Surrogate-model predictions

SnO in P4/nmm, Mo migration by the interstitial mechanism, tetragonal, charge +1
functional: ML-estimated HSE06
migration barrier: 0.96 eV

BN in P63/mmc, Cr migration by the interstitial mechanism, hexagonal, charge +3
functional: ML-predicted r²SCAN
migration barrier: 0.79 eV

Al2O3 in R-3c, Re migration by the interstitial mechanism, corundum, charge +2
functional: estimated r²SCAN
migration barrier: 3.4 eV

BAs in F-43m, Re migration by the vacancy mechanism, zinc-blende, on B's site, paired with a vacancy of B, charge -2
functional: ML-predicted HSE06
migration barrier: 3.43 eV

fluorite-type NiSi2 in Fm-3m, No. 225, vacancy-assisted diffusion of substitutional chlorine on nickel sites
functional: ML-r²SCAN
migration barrier: 2.75 eV

rhombohedral LiTaO3 in R3c, No. 161, manganese diffusing interstitially, charge state 0
functional: ML-r²SCAN
migration barrier: 0.84 eV

diamond-cubic Si in Fd-3m, No. 227, vacancy-assisted diffusion of substitutional hafnium on silicon sites, charge state -2
functional: ML-estimated HSE06
migration barrier: 2.34 eV

In2O3 in Ia-3, W migration by the interstitial mechanism, bixbyite, charge +3
functional: ML-estimated r²SCAN
migration barrier: 1.84 eV

CdTe in F-43m, Ru migration by the interstitial mechanism, zinc-blende, charge 0
functional: estimated HSE06
migration barrier: 0.79 eV

rhombohedral YOF in R-3m, No. 166, carbon diffusing interstitially, charge state +2
functional: surrogate HSE06
migration barrier: 1.26 eV

tetragonal ZrO2 in P42/nmc, No. 137, boron diffusing interstitially, charge state -1
functional: ML-estimated r²SCAN
migration barrier: 1.58 eV

β-Ga2O3 in C2/m, No. 12, iron diffusing interstitially, charge state +4
functional: ML-HSE06
migration barrier: 1.23 eV

garnet Y3Al5O12 in Ia-3d, No. 230, lanthanum diffusing interstitially, charge state +3
functional: ML-estimated HSE06
migration barrier: 1.66 eV

zircon-type ZrSiO4 in I41/amd, No. 141, sulfur diffusing interstitially, charge state +2
functional: ML-estimated HSE06
migration barrier: 0.94 eV

wurtzite BeO in P63mc, No. 186, vacancy-assisted diffusion of substitutional niobium on beryllium sites, charge state -2
functional: surrogate HSE06
migration barrier: 2.45 eV

3C-SiC in F-43m, No. 216, vacancy-assisted diffusion of substitutional barium on carbon sites, charge state 0
functional: ML-r²SCAN
migration barrier: 5.41 eV